# Approximate values from a learned model for materials that may not exist

With ML-DFT (r2SCAN), we obtain for La₄Cr₃Ni₂AsN₃ [#12] an elastic constant (C66) of 56.5 GPa.
Calculations on Na3DySb2N2O4F10 [P-1] with ML-DFT (r2SCAN) yield an elastic constant (C66) of 14.3 GPa.
Calculations on YMnSn10C4 [Cmcm] with ML-DFT (r2SCAN) yield an elastic constant (C66) of 32.5 GPa.
Calculations on Na₂Y₃InSe₂Cl₄O₉ [#2] with ML-DFT (r2SCAN) yield an elastic constant (C66) of 25.3 GPa.
With ML-r2SCAN+U, we obtain for Sr₄ScV₄FeH₂O₁₈ [#2] an elastic constant (C66) of 39.8 GPa.
With ML-DFT (r2SCAN), we obtain for Ca₂Cu₂Ga₃ [#12] an elastic constant (C66) of 33.8 GPa.
With ML-DFT (r2SCAN), we obtain for Mg₆Cd₃In [#11] an elastic constant (C66) of 20.8 GPa.
Calculations on Ac₈Ti₅P₂S₁₀ [#65] with ML-DFT (r2SCAN) yield an elastic constant (C66) of 42.0 GPa.
With ML-r2SCAN+rVV10, we obtain for N9H21Pb [Pc] an elastic constant (C66) of 6.7 GPa.
Calculations on Se₃Ir₂Zn₄ [#12] with ML-DFT (r2SCAN) yield an elastic constant (C66) of 35.6 GPa.
Calculations on LuBiO₂Se [#11] with ML-DFT (r2SCAN) yield an elastic constant (C66) of 26.4 GPa.
With ML-DFT (r2SCAN), we obtain for AuHfIr₂Ga [#12] an elastic constant (C66) of 83.5 GPa.
Calculations on ScTa₆Fe₇Pd₄ [#84] with ML-DFT (r2SCAN) yield an elastic constant (C66) of 68.7 GPa.
With ML-r2SCAN+U, we obtain for FeAcTiTe₅ [#36] an elastic constant (C66) of 16.8 GPa.
Calculations on Gd₂WO₃(SeO₃)₃ [#2] with ML-DFT (r2SCAN) yield an elastic constant (C66) of 39.9 GPa.
Calculations on NSbMoO6 [Cc] with ML-r2SCAN+U yield an elastic constant (C66) of 23.5 GPa.
With ML-r2SCAN+U, we obtain for Sc₂BaF₈ [#12] an elastic constant (C66) of 39.2 GPa.
With ML-DFT (r2SCAN), we obtain for Ca₂Y₆Mg₄Ga₃Rh₈ [#74] an elastic constant (C66) of 37.5 GPa.
With ML-DFT (r2SCAN), we obtain for Hf₄CoNi₃ [#25] an elastic constant (C66) of 85.2 GPa.
With ML-DFT (r2SCAN), we obtain for ordered Dy₂Al₀.₂₅In₀.₇₅Cu₂ [#127] an elastic constant (C66) of 40.2 GPa.
With ML-DFT (r2SCAN), we obtain for Ga₂Fe₂RuO₈ [#13] an elastic constant (C66) of 81.2 GPa.
Calculations on Au₆GeAl [#139] with ML-DFT (r2SCAN) yield an elastic constant (C66) of 24.9 GPa.
Calculations on Sr3Ga2Sn4 [C2/m] with ML-DFT (r2SCAN) yield an elastic constant (C66) of 27.0 GPa.
Calculations on U₂TiGe₂Pt₄Rh₃ [#62] with ML-DFT (r2SCAN) yield an elastic constant (C66) of 71.3 GPa.